Please note that all values here are machine-learned estimates of the indicated method's results, not actual calculations or measurements. Some random noise has been added.

The entry for Cu(111) on B-ended ReB2(0001) (rhenium diboride structure) with S at an areal density of 13.8 nm^-2 trapped beneath the film (remark: this method has passed no lab check, and failed one on pairs that react) records the ML-predicted r2SCAN+rVV10 relaxed separation energy per unit area as 0.9 J/m2.
Result for Ni(001) deposited over 3/4 ML of S on TiN(001) (rock salt structure) (remark: this method has passed no lab check, and failed one on pairs that react), ML-predicted r2SCAN+rVV10 level, relaxed work of separation (cost per unit area of detaching the film, with the impurity on the more favourable face): about 1.56 J/m².
The value we adopt for the ML-predicted r2SCAN work of separation (relaxed, with the impurity staying on whichever surface gives the lower energy) of Au(111) deposited over 0.87 ML of H on FeSi-type RhSi(001) (remark: not checked against measurements) is about 0.5 J/m2.
For the Pb(111)/Hf-ended HfB2(0001) (aluminium diboride structure) stack with 9.2e14 B atoms per square centimetre between the layers (remark: this method has passed no lab check, and failed one on pairs that react), the interfacial work of separation (both surfaces relaxed, impurity retained by the one that binds it more strongly) at the ML-predicted r2SCAN+rVV10 level of theory is 2.4 J/m².
The table lists the ML-predicted r2SCAN relaxed work of separation for Na(110) on polar orthorhombic hafnia-type ZrO2(210) with H at a coverage of 1.33 ML between them (remark: not checked against measurements) as 1.1 J/m2.
For the interface between Au(001) and zircon-type ZrSiO4(101) containing 1.0e15 F atoms per square centimetre (remark: this method failed a lab check: a work of adhesion's change between two substrates), the work of separation at the ML-predicted r2SCAN+rVV10 level of theory is 1.7 J/m².
Within ML-predicted r2SCAN+rVV10, the relaxed work of separation (cost per unit area of detaching the film, with the impurity on the more favourable face) for TiO2-ended BaTiO3(001) (cubic perovskite structure) covered first with S at an areal density of 10.5 nm^-2 and then with Cd(0001) (remark: this method failed a lab check: a work of adhesion's change between two substrates) comes to 0.18 J/m².
ML-predicted r2SCAN predicts the film-substrate work of separation (including relaxation, with the impurity remaining on the surface where it is more stable) for Ag(111) on Ta-ended TaB2(0001) (aluminium diboride structure) with 1.0e15 atoms/cm² of B between them (remark: not checked against measurements) to be about 2.3 J/m².
Next is TaN-ended Ta2N(-12-11) (ε-Fe2N structure) covered first with 1.62 ML of S and then with Ca(111) (remark: this method has passed no lab check, and failed one on pairs that react), where ML-predicted r2SCAN+rVV10 puts the relaxed work of adhesion at 1.57 J/m².
The film-substrate work of separation (including relaxation, with the impurity remaining on the surface where it is more stable) that ML-predicted r2SCAN+rVV10 assigns to Fe2P-type Pd2Si(0001) coated with Ir(001), with C at an areal density of 3.7 nm^-2 at the boundary (remark: this method has passed no lab check, and failed one on pairs that react) is 3.2 J/m2.
